Output of a DFT surrogate for possibly hypothetical materials (not calculations):

## Sn (100) on a rock salt-structured KCl (110) substrate
ML-r2SCAN+rVV10 results
remark: this method failed a lab check
work of separation: 0.26 J/m2

## largely disordered Sc3Ir–a-ZrO2 interface
ML-r2SCAN results
remark: a learned potential made the glass
unrelaxed interfacial separation energy per unit area: 4.82 J/m2

## C8H9NO5S [P-1]
ML-r2SCAN+rVV10 results
hole eff. mass: 8.6 m₀

## K3Ta7O19(21-30) [P63/m]
ML-r2SCAN results
valence band maximum below the vacuum level: 6.22 eV

## Ti6Al2O(100) [P21/c]
ML-r2SCAN results
surface energy γ: 1.93 J/m2

## AgIn2AsTe2 [P21/c], neutral Te vacancy, Te-rich
ML-r2SCAN+rVV10 results
formation enthalpy: 1.89 eV

## amorphous Te70Ta30 oxide
ML-r2SCAN+rVV10 results
remark: a learned potential made the glass
Young's modulus (Y): 58 GPa

## CaV3Se9 [Cc]
ML-r2SCAN+U results
remark: without LO-TO splitting
highest Γ-point phonon frequency: 377 cm-1